Formula, Symmetry, System, Theory, Remark, Result
La3Rh, Pm-3m, -, ML-DFT-r2SCAN, -, ħω_p 4.01 eV
C2/c Li3TaO4(001) on P63mc InN(0001)A, -, -, ML-r2SCAN+rVV10 with HSE06 band edges, -, band offset VBM(Li3TaO4) − VBM(InN) -2.03 eV
Bi(0001) in contact with AlF3(11−20), -, -, ML-r2SCAN+rVV10, this method failed a lab check, ideal work of separation 0.19 J/m2
Pt3Si on amorphous SiO2, -, -, ML-DFT-r2SCAN, a learned potential made the glass; this method failed a lab check, "Φm,eff 4.92 eV"
Sr3Ba electrode on a-Al2O3, -, -, ML-DFT-r2SCAN, a learned potential made the glass; this method failed a lab check, "Φm,eff 3.27 eV"
ordered W0.5Mo0.5C, Imm2, -, ML-DFT-r2SCAN, -, intrinsic resistivity at 300 K 16.4 μΩ cm
4H-SiC(000-1)/Mg interface, -, -, ML-DFT-r2SCAN, -, interfacial energy per unit area (γ_int) 1.08 J/m2
Hf3ZrN, Immm, -, ML-DFT-r2SCAN, -, G-modulus 73 GPa
Au6Ni7Ga16, Fm-3m, -, ML-DFT-r2SCAN, -, intrinsic resistivity at 300 K 25.7 μΩ cm
film of orthorhombic PtSi(100) on trigonal Te(10-10), -, -, ML-r2SCAN+rVV10 with HSE06 band edges, this method failed a lab check, Schottky barrier to the conduction band 0.32 eV
Bi5Ru2O12, C2/m, (11-1) facet, ML-DFT-r2SCAN, -, E_vac − E_VBM 4.41 eV
Ba2AgRh, R3m, -, ML-r2SCAN+rVV10, -, ħω_p 1.69 eV
film of orthorhombic CoGe2(110) on tetragonal MgF2(100), -, -, ML-r2SCAN+rVV10 with HSE06 band edges, this method failed a lab check, Schottky barrier to the conduction band 2.69 eV
non-crystalline Al0.51Ga0.4B0.09Ox, -, -, ML-DFT-r2SCAN, a learned potential made the glass, static k value 9.2
CsLiBrCl, P4/nmm, -, ML-r2SCAN+rVV10, -, estimated VBM–CBM gap 5.38 eV
junction between GaP and GaAs (substrate: GaP(001)), -, -, ML-HSE06 + spin-orbit coupling, this method failed a lab check, band offset VBM(GaP) − VBM(GaAs) -0.72 eV
La3AgC, C2/m, (131) surface, ML-RPBE, -, hydrogen adsorption energy calculated with the RPBE functional -0.76 eV
AlAsSe2S2, P222, -, ML-HSE06+D3, -, estimated VBM–CBM gap 2.23 eV
CeCd(AsO4)2, I-4m2, "(100) facet, from the bulk band edges", ML-DFT-HSE06, -, E_vac − E_VBM 9.03 eV
amorphous Co83La17 oxide, -, -, ML-r2SCAN with HSE06's shift, a learned potential made the glass; this method failed a lab check, estimated optical band gap Eg from the Tauc plot 3.78 eV
C12H10CuIN4, I-4, -, ML-r2SCAN+rVV10, -, hole effective mass 11.1 m0
RbFe(CrO4)2, P-3, -, ML-r2SCAN+U and HSE06, -, static relative permittivity 8.9
Mg4Cd2As6O15, P1, -, ML-DFT-r2SCAN, -, electron effective mass m* 1.62 m0
ThSe2S, Cmcm, (010) surface, ML-r2SCAN+rVV10, -, surface energy σ 0.18 J/m2